## NbSn<sub>2</sub>/3C-SiC(110) Schottky contact
ML-r2SCAN with HSE06 band edges results
remark: this method failed a lab check
electron barrier: 0.49 eV